ML-r2SCAN+rVV10 gives Ba4GeAt4 (C2/m) a hole mass (along c) of 4 m_e.
ML-r2SCAN+U+rVV10 gives Rb5CrI4Br4 (Cmmm) a hole mass (along c) of 2.9 m_e.
ML-r2SCAN+rVV10 gives CsNiPS4 (I4/mcm) a hole mass (along c) of 2.7 m_e.
ML-r²SCAN gives KRb2AgSb2F12 (P-1) a hole mass (along c) of 17 m_e.
ML-r2SCAN+rVV10 gives the rubidium yttrium magnesium chloride RbYMgCl6 (P312) a hole mass (along c) of 8 m_e.
ML-r2SCAN+rVV10 gives the rubidium protactinium chloride RbPaCl6 (Ibam) a hole mass (along c) of 4 m_e.
ML-r²SCAN predicts that the silver beryllium fluoride AgBe2F8 (C2/m) has a hole mass (along c) of 6 m_e.
ML-r2SCAN+U gives CrSiVO6 (P42nm) a hole mass (along c) of 8 m_e.
ML-r2SCAN+U gives the magnesium molybdenum fluoride MgMoF5 (P21/c) a hole mass (along c) of 10 m_e.
ML-r2SCAN+rVV10 predicts that C9H8N2S (P43) has a hole mass (along c) of 6 m_e.
ML-r2SCAN+rVV10 gives the rubidium strontium scandium bromide RbSrScBr6 (C2/c) a hole mass (along c) of 8 m_e.
ML-r2SCAN+rVV10 predicts that Pu7InCo8Cl42F6 (P-1) has a hole mass (along c) of 20 m_e.
ML-r2SCAN+U gives NaNb3P4O17 (Pna21) a hole mass (along c) of 9 m_e.
ML-r²SCAN gives Cd2OF2 (C2/m) a hole mass (along c) of 2.4 m_e.
ML-r²SCAN predicts that CsPb(LiF4)Cl2 (P-4m2) has a hole mass (along c) of 12 m_e.
ML-r²SCAN predicts that CoB3O6 (C2) has a hole mass (along c) of 4 m_e.